Machine-learning estimates, not calculations

Within ML-estimated HSE06, a Na_i interstitial beside an extra, interstitial carbon atom in diamond-cubic Ge (space group Fd-3m) is found to have a E_B (neutral) of 0.93 eV.
Within ML-estimated HSE06, a nearest-neighbor pair of a Mg_Ga substitution and Hf replacing a Ga atom in wurtzite GaN is found to have a binding energy of the 0 complex of 0.54 eV.
Within estimated HSE06, the 1NN complex of the Hf-on-Al substitution with the Cl-on-O substitution in theta-Al2O3 (remark: shallow levels aren't counted) is found to have a transition level above valence band (+2/+1) of 4.71 eV.
The Cl_As substitutional defect in the first coordination shell of Na on the Al sublattice in zinc-blende AlAs was studied in surrogate HSE06, where its binding energy (positive if they attract) (between neutral defects) equals 4.05 eV.
Within surrogate HSE06, Si on the La site paired with Ta in place of one La atom in rhombohedral LaAlO3 (space group R-3c) is found to have an association energy for Si_La(-1) + Ta_La(-2) → Si_La–Ta_La(-3) of 0.67 eV.
Within ML-HSE06, Se in place of one As atom beside Hf on the Ga site in zinc-blende GaAs (remark: shallow levels aren't counted) is found to have an energy of the +2/0 transition above the valence band top of 1.11 eV.
Within ML-predicted DFT-r2SCAN, interstitial vanadium diffusion in tetragonal ZrO2 (q = +1) is found to have a migration barrier of 2.16 eV.
Within ML-estimated HSE06, the Cd_Ti-Fe_Ti complex in tetragonal SrTiO3 (remark: shallow levels aren't counted) is found to have a location of ε(-2/-3) above the valence band edge of 1.04 eV.
A complex of a single Li interstitial and one Ba atom in place of a host La atom at nearest-neighbour separation in hexagonal La2O3 was studied in ML-predicted HSE06 (remark: shallow levels aren't counted), where its E(+1/0) − E_VBM equals 0.58 eV.
Within ML-predicted HSE06, Ru at a C site next to Si on the C site in 4H-SiC (remark: shallow levels aren't counted) is found to have a transition level above valence band (+3/+2) of 0.8 eV.
Substitutional Se on the O site and the Ta-on-Hf substitution on neighbouring sites in polar orthorhombic HfO2 was studied in ML-estimated HSE06, where its pair binding energy at total charge +1 equals 0.4 eV.
Within surrogate r2SCAN, N atom at an interstitial site in hcp Co is found to have a migration enthalpy of 1.23 eV.
Within surrogate r2SCAN, the +4 state of the interstitial Sn atom in fluorite CaF2 is found to have a migration barrier of 2.83 eV.
A nearest-neighbor pair of a P atom occupying a S site and Mn at a Mo site in bulk 2H-MoS2 was studied in ML-estimated HSE06 (remark: shallow levels aren't counted), where its transition level above valence band (0/-1) equals 0.99 eV.
Sr_int in charge state +2 in MgO (space group Fm-3m) (rock-salt) was studied in ML-estimated r2SCAN, where its rate-limiting migration barrier equals 1.88 eV.
Within ML-HSE06, a single Ca atom replacing In with one Cu atom in an interstitial position as its nearest neighbour in bixbyite In2O3 (space group Ia-3) is found to have a binding energy (positive if they attract) (Ca_In(-1) + Cu_i(+1) → Ca_In–Cu_i(0)) of 0.77 eV.
A C atom at an interstitial site beside Lu substituting for Hf in Hf0.5Zr0.5O2 in hafnia's polar orthorhombic form, with Hf and Zr in alternate (001) planes was studied in ML-predicted HSE06 (remark: shallow levels aren't counted), where its thermodynamic -1/-3 level above the valence band equals 3.86 eV.
Selenium migration by the vacancy mechanism in AlN (space group P63mc) (wurtzite, on N's site, paired with a vacancy of N, charge 0) was studied in ML-r2SCAN, where its kinetic barrier to long-range diffusion equals 5.28 eV.
C substituting N and migrating via a N vacancy, q = 0 in Si2N2O (space group Cmc21) (orthorhombic) was studied in estimated r2SCAN, where its migration barrier equals 4.58 eV.
Within estimated HSE06, antimony replacing a silicon atom next to a Fe_i interstitial in c-Si (remark: shallow levels aren't counted) is found to have a ε(+2/+1) above the valence band maximum of 0.34 eV.
Within ML-predicted HSE06, Mn on Si's site next to P on N's site in beta-Si3N4 (space group P63/m) is found to have a neutral complex dissociation energy of 0.98 eV.
The Mg_Y-O_i pair in bixbyite Y2O3 was studied in ML-predicted HSE06, where its pair binding energy (Mg_Y(-1) + O_i(-2) → Mg_Y–O_i(-3)) equals -0.43 eV.
The interstitial Sb atom carrying total charge +3 in CdTe (zinc-blende) was studied in ML-r2SCAN, where its rate-limiting migration barrier equals 0.99 eV.
Within estimated r2SCAN, the +1 state of Co_i in crystalline InGaZnO4, with Ga and Zn ordered in rows is found to have a migration enthalpy of 0.54 eV.
The nearest-neighbour pair of a single Re atom replacing Ga and a single N atom replacing O in beta-Ga2O3 (space group C2/m) was studied in estimated HSE06, where its pair binding energy at total charge +3 equals 0.82 eV.
Within estimated r2SCAN, B substituting Cu and migrating via a Cu vacancy in fcc Cu is found to have a hopping barrier for long-range diffusion of 0.85 eV.
A complex of W occupying one In site and the N_As substitutional defect at nearest-neighbour separation in In0.5Ga0.5As, with In and Ga in alternate (001) planes (the real alloy is mostly random) was studied in surrogate HSE06, where its binding energy (positive if they attract) (N_As(0) + W_In(+1) → N_As–W_In(+1)) equals 0.26 eV.
Within surrogate r2SCAN, Se-site P with an adjacent Se vacancy carrying total charge +1 in ZnSe (space group F-43m) (zinc-blende) is found to have a migration enthalpy of 1.65 eV.
A single Ta atom replacing B paired with one Si atom in place of a host B atom at nearest-neighbour distance in hexagonal BN was studied in estimated HSE06, where its binding energy for E_F pinned at mid-gap equals 0.41 eV.
Within ML-predicted HSE06, interstitial nitrogen beside an In_Ge substitution in quartz-type GeO2 is found to have a binding energy (positive if they attract) (Fermi level at mid-gap) of 1.27 eV.
A nearest-neighbor pair of tungsten at a hafnium site and substitutional iron on the silicon sublattice in hafnon (HfSiO4) was studied in ML-estimated HSE06, where its binding energy (positive if they attract) (Fe_Si(-1) + W_Hf(0) → Fe_Si–W_Hf(-1)) equals 0.49 eV.
Al substituting for Zn paired with a Cl interstitial in zincite (ZnO) was studied in ML-HSE06, where its binding energy (positive if they attract) (Fermi level at the conduction band's bottom) equals -0.62 eV.